Calculated results with some random noise added

monoclinic ZrO2, interstitial Sb with charge -1 by approximate HSE06 => long-range migration barrier (within the (1 0 0) plane) 1.79 eV
HfO2 (space group Pca21), W interstitial carrying total charge +2, polar orthorhombic by approximate r2SCAN => kinetic barrier to long-range diffusion (along [1 0 0]) 2.5 eV
4H-SiC, O atom occupying a C site next to an O atom at an interstitial site by approximate HSE06 => fixed-charge binding energy (q = 0) 4.09 eV